Throughout this document, values are a machine-learned model's estimates of what the named functional would produce, not calculations or measurements. Some random noise has been added.

Here the best-site segregation energy for the Sn_Si substitutional defect at an interface site in the amorphous B0.9Hf0.1O1.55/Si (100) stack (remark: an idealized interface; a learned potential made the glass) is given by ML-estimated r²SCAN as about -0.45 eV.
Going by ML-estimated HSE06, the Eb (> 0 is attractive) for neutral defects for a Cu interstitial complexed with Pt on the Si site in 4H-carborundum (P63mc) should be about 3.0 eV.
The ML-estimated r²SCAN data give the separation energy per unit area (after relaxation, impurity kept on the side that minimizes the energy) for Ag (111) on α-cristobalite-type SiO2 (111) with B at a dose of 2.9e14 cm^-2 between them (remark: not checked against measurements) as 0.60 J/m2.
ML-estimated HSE06 complex binding energy for neutral pair from neutral constituents (energy released on pairing) for the P(O)–Bi(In) complex in bixbyite In₂O₃ (Ia3̄, no. 206): 1.83 eV.
Evaluating the interfacial work of separation (both surfaces relaxed, impurity retained by the one that binds it more strongly) for the Ni (001)/SrO-terminated SrTiO3 (001) interface with an amount of B equivalent to 0.54 ML (remark: not checked against measurements) with ML-estimated r²SCAN gives about 1.9 J/m2.
In this work, the E_bind (isolated defects minus complex) for neutral defects for W on Ge's site next to Zr on Ge's site in zinc-blende SiGe (F-43m, an ordered alloy) at the ML-estimated HSE06 level is 0.9 eV.
According to ML-estimated r²SCAN, the interfacial dopant segregation energy for O at an interstitial site sitting between the amorphous Al0.6Si0.4O1.7 film and the Si (100) surface (remark: an idealized interface; a learned potential made the glass) equals -0.7 eV.
Q: What is the ML-estimated HSE06 binding energy (energy released on pairing) for neutral pair from neutral constituents for a defect pair of a substitutional Al dopant and a substitutional In dopant in Si? A: 0.7 eV.
